Neural-network predictions for known or invented materials (not first-principles results):

According to ML-r2SCAN+U, K$_{2}$Rb$_{3}$Bi$_{5}$Mo$_{5}$O$_{25}$ (I4$_{1}$/a, tetragonal) has a net moment of 0.000 μB/atom. According to ML-DFT (r2SCAN), Sr$_{2}$MgPd$_{4}$Ga$_{3}$ (P$\bar{4}$m2, tetragonal) has an interband ε2 (1.25 eV) of 22.3. At the ML-DFT (r2SCAN) level, LaAl$_{2}$N$_{3}$ (Cmc2$_{1}$, orthorhombic) shows a net moment of 0.000 μB/atom. At the ML-DFT (r2SCAN) level, Ba$_{3}$Sr$_{3}$In$_{2}$Ru$_{2}$ (Pmmm, orthorhombic) shows a transverse sound speed of 1.58 km/s. According to ML-DFT (r2SCAN), Sr4MgB3N6 (Im-3m) has an interband ε2 (5 eV) of 1.99. According to ML-DFT (r2SCAN), Ti4WFe5 (Pm-3) has a bulk over shear modulus of 1.86. According to ML-DFT (r2SCAN), Ba$_{6}$Ca$_{2}$GaAg$_{3}$Sn$_{16}$Pd$_{12}$ (Pmmm, orthorhombic) has an interband ε2 (0.5 eV) of 66. At the ML-r2SCAN+rVV10 with HSE06 band edges level, Ge on B's site in BPS4 (I222) (in the growth that favours it most) (remark: further charges may be stable) shows a formation energy with Fermi level at valence band top (charge -1) of 3.30 eV.